Output of a DFT surrogate

Formula & Space group & Case & Functional & Remark & Result \\
\hline
SiGe2O6 & #31 & Va_O^{0}, O-rich regime & ML-r²SCAN+rVV10 & - & formation energy 4.70 eV \\
ScB12(111)/cubic CdS(110) junction & - & - & ML-r²SCAN+rVV10 & this method failed a lab check & work of separation 1.41 J/m² \\
junction between Ge and Si1−xGex (x = 0.9375), strained to Si0.1875Ge0.8125 (001) & - & - & ML-HSE06+SOC & this method failed a lab check & hole barrier from the first layer into the second 0.07 eV \\
SrIrTeO6 & #1 & - & ML-DFT (r2SCAN) & - & formation energy -1.57 eV per atom \\
V3AlC4 & P1 & - & ML-DFT (r2SCAN) & - & shear modulus 182 GPa \\
ScGa2Te4 & #14 & - & ML-r²SCAN and r²SCAN+rVV10 & - & static dielectric constant 15.0 \\
amorphous SiO2/HfO2 with an oxide layer of P & - & - & ML-DFT (r2SCAN) & a learned potential made the glass; this method failed a lab check; the HfO2 is largely crystalline & threshold shift -0.478 V \\
amorphous Sb16Si8Se62S14 & - & - & ML-hybrid DFT (HSE06) & a learned potential made the glass & predicted gap without tail states 1.92 eV \\
Cs2K2Li2BiCl & #164 & - & ML-r²SCAN+rVV10 & - & predicted band gap 0.58 eV \\
P63/mmc MoSe2(0001) on Pm-3m ScB6(111) & - & - & ML-r²SCAN+rVV10 & this method failed a lab check & work of separation 0.45 J/m² \\
a-HfSiO4 with a largely disordered RuY overlayer & - & - & ML-DFT (r2SCAN) & a learned potential made the glass & unrelaxed work of separation 3.24 J/m² \\
junction between In0.125Ga0.875As0.4375Sb0.5625 and Al0.8125Ga0.1875As0.375Sb0.625, strained to In0.25Ga0.75As (001) & - & - & ML-HSE06+SOC & this method failed a lab check & hole barrier from the first layer into the second 0.34 eV \\
Ti6NbZr2N6 & #162 & (10-13) slab & ML-r²SCAN+rVV10 & - & work function 3.41 eV \\
Hf solute in Ag at 600 K & - & - & ML-DFT (r2SCAN) & - & free energy of segregation to grain boundaries -0.09 eV \\
non-crystalline Se-Te-Sb-Ta (20 at.% Te, 17 at.% Sb and 17 at.% Ta, balance Se) & - & - & ML-r²SCAN+rVV10 & a learned potential made the glass & formation energy -0.39 eV/atom \\
Y6Ag2AuO3 & #166 & - & ML-DFT (r2SCAN) & - & bulk modulus 98 GPa \\
Cu (copper) & #139 & As at infinite dilution & ML-DFT (r2SCAN) & - & heat of solution from its element 0.35 eV \\
MgCu2Cl6 & I212121 & - & ML-hybrid DFT (HSE06) & - & predicted band gap 2.73 eV \\
P4/nmm CuMnAs(001) on I-42d CaGeN2(001) & - & - & ML-r²SCAN+rVV10 & this method failed a lab check & work of separation 2.55 J/m² \\
HfZr2N3 & #194 & (10-10) slab & ML-DFT (r2SCAN) & - & surface energy 2.01 J/m² \\
Sr2InAsP8 & #2 & Va_P & ML-DD-RSH-CAM & further charges may be stable & transition level above valence band (0/-1) 0.94 eV \\
Fm-3m NaCl(110) on C2/c Ta2O5(100), fit 2 & - & - & ML-r²SCAN+rVV10 & this method failed a lab check & work of separation 0.51 J/m² \\
Sc9Be3Sn4 & #221 & Va_Sc^{0}, Sc-rich regime & ML-DFT (r2SCAN) & - & formation energy 0.87 eV \\
CaSc2B10O19 & C2 & Ca migration by the vacancy mechanism, charge: 2, path: the easiest & ML-HSE06 on a learned potential's paths & - & migration barrier 2.89 eV \\